Machine-learning estimates, not calculations

monoclinic HfO2 (P21/c), As on O's site next to In on Hf's site by surrogate HSE06 (remark: shallow levels aren't counted) => double donor level (2+/+) above E_v 2.43 eV